Neural-network predictions for known or invented materials (not first-principles results)

Calculations on the (103) facet of YHf<sub>2</sub>Mg<sub>2</sub> (I4/mmm) with ML-r2SCAN yield an E<sub>vac</sub> − E<sub>F</sub> of 3.7 eV.
With ML-r2SCAN, we obtain for the (010) facet of Ti<sub>6</sub>Cu<sub>6</sub>PtRh<sub>2</sub> (Pm) an E<sub>vac</sub> − E<sub>F</sub> of 4.4 eV.
Calculations on the (10-11) facet of MgZn<sub>3</sub> (P6<sub>3</sub>/mmc) with ML-r2SCAN+rVV10 yield an E<sub>vac</sub> − E<sub>F</sub> of 4.2 eV.
Calculations on the (0001) facet of ZrBe<sub>5</sub> (P6/mmm) with ML-r2SCAN yield an E<sub>vac</sub> − E<sub>F</sub> of 4.5 eV.